Output of a DFT surrogate for materials that may not exist:

According to ML-r2SCAN+rVV10, CsCuAuNbTe4 in Pna21 has a modulus of elasticity in shear of 10.5 GPa.
At the ML-r2SCAN+rVV10 level, La3CoZn in C2/m shows a predicted Eg of 0.00 eV.
According to ML-r2SCAN, quasi-harmonic to first order, Er2TcO4Te in Pbcm has an average linear CTE at 300 K (r2SCAN) of 8.4 10⁻⁶/K.
According to ML-r2SCAN+rVV10, 1L-ZrSe2 on a ZrSiTe electrode has a rigid work of separation of 0.27 J/m².